Estimated by a model fitted to DFT

Calculations on a film of Os(0001) on Mo₅Si₃(101) with ML-estimated r2SCAN+rVV10 (remark: this method has passed no lab check, and failed one on pairs that react) yield a work of separation of 5.31 J/m².

With ML-estimated r2SCAN+rVV10, we obtain for Pm-3m LiTl(110) on P-3m1 Ho2O2Se(0001) (remark: this method failed a lab check: work of separation) a work of separation of 0.85 J/m².

With ML-estimated r2SCAN+rVV10, we obtain for Ag₂SO₄(111) covered by AuSn₄(001) (remark: this method failed a lab check: work of separation) a work of separation of 0.82 J/m².

Calculations on GeSe(100) covered by SrAgP(10-12) with ML-estimated r2SCAN+rVV10 yield a work of separation of 0.87 J/m².

With ML-estimated r2SCAN+rVV10, we obtain for a film of Cd(0001) on PbF₂(110) (remark: this method failed a lab check: a work of adhesion's change between two substrates) a work of separation of 0.36 J/m².

With ML-estimated r2SCAN+rVV10, we obtain for MoC(10-10) covered by Ti₃Al(0001) a work of separation of 5.56 J/m².

Calculations on BaF₂(110) covered by TiW(110) [bcc (110)] with ML-estimated r2SCAN+rVV10 (remark: this method failed a lab check: work of separation) yield a work of separation of 1.01 J/m².

Calculations on a film of Zn(0001) on GaPO₄(01−12) with ML-estimated r2SCAN+rVV10 (remark: this method failed a lab check: a work of adhesion's change between two substrates) yield a work of separation of 0.46 J/m².

Calculations on IrF₃(10-14) covered by SnO₂(100) with ML-estimated r2SCAN+rVV10 yield a work of separation of 2.23 J/m².

Calculations on RuIn₃(001) covered by Ge₂Sb₂Te₅(0001) with ML-estimated r2SCAN+rVV10 yield a work of separation of 0.84 J/m².

Calculations on TlI(010) covered by Pd₇Se₂(100) with ML-estimated r2SCAN+rVV10 (remark: this method failed a lab check: work of separation) yield a work of separation of 0.89 J/m².

With ML-estimated r2SCAN+rVV10, we obtain for Ti₂InN(0001) covered by Ti(0001) a work of separation of 4.47 J/m².

With ML-estimated r2SCAN+rVV10, we obtain for V(110) on NbSi2(0001) (C40 structure) (remark: this method has passed no lab check, and failed one on pairs that react) a work of separation of 5.23 J/m².

Calculations on C2/c Pd5B2(201) on P-6m2 TaN(11-20) with ML-estimated r2SCAN+rVV10 yield a work of separation of 3.28 J/m².

Calculations on HgIn(11-20) covered by Cr(110) with ML-estimated r2SCAN+rVV10 yield a work of separation of 2.31 J/m².

Calculations on VRh₃(110) covered by Mg(0001) with ML-estimated r2SCAN+rVV10 yield a work of separation of 3.48 J/m².